Estimates, from a fitted model

Columns: ML-estimated high-frequency dielectric constant; ML-estimated forbidden gap [eV]
Mo2TmKO8 3.60, 3.7
InO (P-6m2) 5.2, 1.8
GdCoO2.958S0.01 6.2, 1.4
Al0.87In0.13N 4.40, 4.7
AlInSb2 11.8, 1.1
Hf0.5Y0.5O1.9 4.02, 5.0
CsFeMo2S8 6.1, 1.3
PtLiF3 3.07, 2.8
BiAg3SIBr3 6.4, 1.8
LiH3Se2 3.36, 4.0
EuSc2Hg3S7 7.1, 2.0
NiCoGd3F13 2.38, 4.8
Tl2Se3 10.7, 1.1
AsF2 2.65, 5.1
P3Ru 14.8, 0.75
NaAs3 8.8, 1.5
Zr2Dy2S7 8.1, 1.6
Ga5Zn4RbTe12 7.7, 1.6
K0.4Rb0.6F 1.93, 10.1
Hf0.96Y0.04O1.9 4.42, 5.9
Ni3O2Br2 4.55, 2.7
PdN2O6 3.28, 2.2
Fe6TeO12 5.8, 2.1
Sb0.8P1.2S3 6.6, 2.3
Sn2Sb2Te4O 31.1, 0.56
Zr2Y2O7 4.20, 4.8
Ga0.94Zn0.06As2 11.9, 1.1
Tl3MgBr5 4.42, 3.2
SbAg3S4 6.9, 1.5
HgS0.98Se0.02 (P3221) 7.2, 2.1
LuP0.6As0.4O4 (I41/amd) 3.13, 6.7
CsHoCdSe3 5.2, 2.5